Estimates from a network trained on simulations for known or invented materials (not calculations).

F4LiPd [P21/c] | ML-DFT-r2SCAN | second-order elastic constant C66 31.3 GPa
CrPd3Ti4 [P4/mmm] | ML-DFT-r2SCAN | second-order elastic constant C66 48.0 GPa
Pt4Zn [I4/m] | ML-DFT-r2SCAN | second-order elastic constant C66 84.6 GPa
Pd2SiSr5 [I4/mcm] | ML-DFT-r2SCAN | second-order elastic constant C66 19.0 GPa
Ca3IrP [Pnma] | ML-r2SCAN+rVV10 | second-order elastic constant C66 29.9 GPa
Ga2PtY [Cmcm] | ML-DFT-r2SCAN | second-order elastic constant C66 45.3 GPa
Hf3Mn5Mo3W2Zn2 [Ima2] | ML-DFT-r2SCAN | second-order elastic constant C66 81.8 GPa
As5Co5Mo4 [I-4] | ML-DFT-r2SCAN | second-order elastic constant C66 88.0 GPa
AgAs14Cs3Fe7Pd21 [Fmm2] | ML-DFT-r2SCAN | second-order elastic constant C66 27.4 GPa
C10H8CaO11Zn [P-1] | ML-r2SCAN+rVV10 | second-order elastic constant C66 17.1 GPa
CaIn10Rh3Sr [P-1] | ML-DFT-r2SCAN | second-order elastic constant C66 29.4 GPa
C6CoCs2KN6 [P21/c] | ML-DFT-r2SCAN | second-order elastic constant C66 7.1 GPa